Predictions of a model fitted to DFT for known or invented materials (not simulated directly):

Within ML-r2SCAN with HSE06 band edges, Hf2Au on BeTe(001) (remark: this method failed a lab check) is found to have an electron barrier height of 1.63 eV.
the HfRh3/Ga2AsP (001) metal-semiconductor junction was studied in ML-r2SCAN with HSE06 band edges (remark: this method failed a lab check), where its electron barrier height equals 0.99 eV.